Machine-learned estimates follow: all values approximate what the named method would give, and none is a calculation or measurement. Some random noise has been added.

For a system consisting of W at an interstitial site at an interface site in the MgGa2/Si(111) stack (remark: an idealized interface), the ML-r2SCAN segregation energy (best interface site versus semiconductor bulk, negative values favour pile-up) is about -1.8 eV.
Property: segregation energy; system: the C-on-Si substitution located at the Si(111)/La4Rh3 (relaxed from COD 1541074) boundary (remark: an idealized interface); ML-r2SCAN value: about -0.8 eV.
[ML-r2SCAN] The segregation energy per atom (most stable interface position minus a position inside the semiconductor) for an extra H atom between lattice sites at the interface that Si(001) forms with amorphous Ta0.9Nb0.1O2.5 (remark: an idealized interface; a learned potential made the glass) is about -0.3 eV.
ML-r2SCAN puts the interface segregation energy (referenced to the dopant inside the semiconductor, negative if the best interface site attracts it) for P on the Si sublattice at the SiGe(110) face beneath a layer of WSi2 (remark: an idealized interface) at about -0.8 eV.
Checked the ML-r2SCAN interfacial dopant segregation energy for one Sb atom in place of a host Si atom at the V3Ge/Si(111) interface (remark: an idealized interface) and got -0.12 eV.
The table lists the ML-r2SCAN segregation energy per atom (most stable interface position minus a position inside the semiconductor) for amorphous Al2O3 on Si(001) with one Cl atom in an interstitial position at the interface (remark: an idealized interface; a learned potential made the glass) as about -4.44 eV.
We report the ML-r2SCAN segregation energy (best interface site versus semiconductor bulk, negative values favour pile-up) for an extra Fe atom between lattice sites at an interface site in the amorphous Y0.8Ta0.2O1.7/SiGe3(001) stack (remark: an idealized interface; a learned potential made the glass) as -0.9 eV.
Our ML-r2SCAN estimate of the interfacial dopant segregation energy for interstitial N at the interface between TiNi2Ga and Si(001) (remark: an idealized interface) is -2.1 eV.
For the solute segregation energy (energy with the dopant at its preferred interface site less that with it in the semiconductor) of an interface between Sr5Ge3 and Ge(110) containing substitutional N (remark: an idealized interface), ML-r2SCAN yields about -2.0 eV.
Based on ML-r2SCAN, the best-site segregation energy (interface minus semiconductor interior) for one N atom in place of a host Si atom at the interface between Y and Si(111) (remark: an idealized interface) is estimated at -2.1 eV.
ML-r2SCAN puts the minimum segregation energy (interface minus semiconductor interior, at the most favourable site) for the Li/Si(001) interface with Sn occupying one Si site (remark: an idealized interface) at -1.2 eV.
For reference, the ML-r2SCAN segregation energy (dopant energy at the best interface site minus that inside the semiconductor) for one Ag atom in an interstitial position at the interface of Si(001) with an overlayer of amorphous SiO1.22N0.52 (remark: an idealized interface; a learned potential made the glass) is -1.48 eV.
The value we adopt for the ML-r2SCAN interfacial segregation energy (energy at the preferred interface site, taking the semiconductor interior as zero) of N on the Si sublattice at the interface that Si(001) forms with ScRh3 (remark: an idealized interface) is -1.9 eV.
ML-r2SCAN puts the segregation energy (final minus initial energy as the dopant leaves the semiconductor interior for the best interface site) for Pd at an interstitial site at the interface between amorphous Ho0.7Si0.3O1.41N0.16 and Ge(001) (remark: an idealized interface; a learned potential made the glass) at -0.29 eV.
The entry for a substitutional Sb atom placed at the HfIr3-on-SiGe(110) interface (remark: an idealized interface) records the ML-r2SCAN solute segregation energy (energy with the dopant at its preferred interface site less that with it in the semiconductor) as -1.0 eV.
In the case of the HfGe/Si(001) heterointerface hosting substitutional Ge (remark: an idealized interface), the bulk-to-interface segregation energy from ML-r2SCAN is -0.2 eV.
The ML-r2SCAN prediction for the interface segregation energy (referenced to the dopant inside the semiconductor, negative if the best interface site attracts it) of Pd at an interstitial site at the junction of amorphous CaO and Si(001) (remark: an idealized interface; a learned potential made the glass) is about -0.6 eV.
